| compound | space group | theory | predicted energy band gap [eV] |
|---|---|---|---|
| Mg(OH)Br | P63mc | ML-hybrid DFT (HSE06) | 5.13 |
| KNaBeO2 | P21/c | ML-DD-RSH-CAM | 7.44 |
| Ba11Ta6Se26 | P1 | ML-hybrid DFT (HSE06) | 1.42 |
| K4La6Sb2MoO19 | P-1 | ML-hybrid DFT (HSE06) | 3.89 |
| SbNbOF6 | P21 | ML-hybrid DFT (HSE06) | 4.81 |
| NiInSiO6 | P42nm | ML-hybrid DFT (HSE06) | 1.30 |
| RuIrTaSe6 | R-3c | ML-G0W0 with spin-orbit coupling | 0.56 |
| Sb4S3Se3 | Cm | ML-hybrid DFT (HSE06) | 1.10 |
| MgZrPd2Sb2 | I-42d | ML-hybrid DFT (HSE06) | 0.37 |
| Rh2Si2O7 | Fd-3m | ML-hybrid DFT (HSE06) | 3.48 |
| TiSn2O6 | Cmm2 | an ML model of an optimally tuned hybrid with spin-orbit coupling | 4.04 |
| Tl24SrHg7Br40 | I-4m2 | ML-HSEsol | 2.71 |